ML-DFT (r2SCAN) gives crystalline MoNbN<sub>2</sub> in contact with ZrO<sub>2</sub> (remark: a learned potential made the glass; this method failed a lab check) an effective work function of 3.71 eV.
ML-r²SCAN+rVV10 predicts that (TiO<sub>2</sub>)<sub>0.46</sub>(TeO<sub>2</sub>)<sub>0.43</sub>(PbO)<sub>0.11</sub> glass (remark: a learned potential made the glass) has a density of 5.21 g/cm³.
ML-r²SCAN+rVV10 with HSE06 band edges gives a S<sub>i</sub> center in orthorhombic Mg<sub>4</sub>Se<sub>3</sub>S (space group Pmn2<sub>1</sub>, No. 31) (remark: further charges may be stable) a transition level above valence band (0/-1) of 2.86 eV.
ML-r²SCAN and r²SCAN+rVV10 gives monoclinic TiMg<sub>2</sub>Y<sub>3</sub>S<sub>8</sub> (space group Pc, No. 7) an electronic permittivity of 6.23.